# ML estimates for materials that may not exist

Calculations on tetragonal Ni₉PdSb₂ (P4/mmm, No. 123) with ML-r²SCAN yield an estimated band gap Eg of 0.00 eV.